Machine-learning estimates, not calculations

With ML-predicted r2SCAN+rVV10, we obtain for orthorhombic ScSi(010)/hexagonal CaAgP(10$\bar{1}$0) (remark: this method failed a lab check: work of separation) an ideal work of separation (W$_{sep}$) of 1.9 J/m^2. Calculations on cubic ScPtSb(110)/cubic Mg$_{2}$Si(110) with ML-predicted r2SCAN+rVV10 yield an ideal work of separation (W$_{sep}$) of 2.1 J/m^2. Calculations on cubic Mo$_{3}$Ga(100)/cubic Ir(100) with ML-predicted r2SCAN+rVV10 yield an ideal work of separation (W$_{sep}$) of 5.4 J/m^2. Calculations on I-42d ZnSnP2(110) on Pnma La2TiO5(001) with ML-predicted r2SCAN+rVV10 yield an ideal work of separation (W$_{sep}$) of 1.4 J/m^2. Calculations on cubic NaCl(100)/orthorhombic BaCeO$_{3}$(010) with ML-predicted r2SCAN+rVV10 yield an ideal work of separation (W$_{sep}$) of 0.5 J/m^2. With ML-predicted r2SCAN+rVV10, we obtain for Pc Ag2ZnSiS4(010) on P-3m1 Nd2O3(0001) an ideal work of separation (W$_{sep}$) of 0.9 J/m^2. With ML-predicted r2SCAN+rVV10, we obtain for bct In(110)/CuAu-I-type MnPt(001) an ideal work of separation (W$_{sep}$) of 2.7 J/m^2. With ML-predicted r2SCAN+rVV10, we obtain for Fd-3m Pd13Te3(111) on F-43m GaSb(111)B (remark: this method failed a lab check: work of separation) an ideal work of separation (W$_{sep}$) of 2.7 J/m^2. With ML-predicted r2SCAN+rVV10, we obtain for hexagonal YCu$_{5}$(0001)/orthorhombic Ru$_{4}$Si$_{3}$(010) an ideal work of separation (W$_{sep}$) of 3.6 J/m^2. Calculations on face-centered cubic Al(100)/4H-CdBr$_{2}$(0001) with ML-predicted r2SCAN+rVV10 (remark: this method failed a lab check: work of separation) yield an ideal work of separation (W$_{sep}$) of 0.2 J/m^2. Calculations on Fd-3m YNi2(110) on Fd-3m Ge(111) with ML-predicted r2SCAN+rVV10 (remark: this method failed a lab check: work of separation) yield an ideal work of separation (W$_{sep}$) of 3.1 J/m^2. Calculations on I4/m Ti4O5(001) on P63/mmc Co(0001) with ML-predicted r2SCAN+rVV10 yield an ideal work of separation (W$_{sep}$) of 3.2 J/m^2. Calculations on rhombohedral SmSI(0001)/cubic InSb(111)A with ML-predicted r2SCAN+rVV10 yield an ideal work of separation (W$_{sep}$) of 0.3 J/m^2. Calculations on bct In(110)/wurtz-stannite Cu$_{2}$MgSiSe$_{4}$(010) with ML-predicted r2SCAN+rVV10 (remark: this method failed a lab check: work of separation) yield an ideal work of separation (W$_{sep}$) of 0.4 J/m^2. With ML-predicted r2SCAN+rVV10, we obtain for RuAl(110) deposited on tugarinovite-structured WO$_{2}$(111) (remark: this method has passed no lab check, and failed one on pairs that react) a separation work of 2.3 J/m^2. Calculations on Ba(110) deposited on Sn-ended 211 MAX-structured Zr$_{2}$SnC(0001) with ML-predicted r2SCAN+rVV10 (remark: this method has passed no lab check, and failed one on pairs that react) yield a separation work of 2.1 J/m^2. Calculations on Fm-3m TbTe(100) on P-3m1 Mg3Nb6O11(01-12) with ML-predicted r2SCAN+rVV10 (remark: this method failed a lab check: work of separation) yield an ideal work of separation (W$_{sep}$) of 1.3 J/m^2. With ML-predicted r2SCAN+rVV10, we obtain for tetragonal Ba$_{2}$SnO$_{4}$(001)/α-CaF$_{2}$(110) an ideal work of separation (W$_{sep}$) of 0.6 J/m^2. With ML-predicted r2SCAN+rVV10, we obtain for cubic TiN(100)/matlockite-type NdOCl(001) (remark: this method failed a lab check: work of separation) an ideal work of separation (W$_{sep}$) of 0.4 J/m^2. With ML-predicted r2SCAN+rVV10, we obtain for hexagonal LaZn$_{5}$(11$\bar{2}$1)/4H SiC(10$\bar{1}$0) (remark: this method failed a lab check: work of separation) an ideal work of separation (W$_{sep}$) of 2.7 J/m^2. Calculations on CsCl-type ErMg(110)/cubic MgPd(111) with ML-predicted r2SCAN+rVV10 yield an ideal work of separation (W$_{sep}$) of 2.8 J/m^2. With ML-predicted r2SCAN+rVV10, we obtain for hexagonal LaCu$_{2}$(0001)/orthorhombic La$_{3}$TaO$_{7}$(110) (remark: this method failed a lab check: work of separation) an ideal work of separation (W$_{sep}$) of 1 J/m^2. Calculations on F-43m ZrCoBi(100) on Pm-3m SrTiO3(100) with ML-predicted r2SCAN+rVV10 yield an ideal work of separation (W$_{sep}$) of 1.9 J/m^2. With ML-predicted r2SCAN+rVV10, we obtain for Zn(0001) deposited on rutile-structured ZnF$_{2}$(100) (remark: this method has passed no lab check, and failed one on pairs that react) a separation work of 0.3 J/m^2.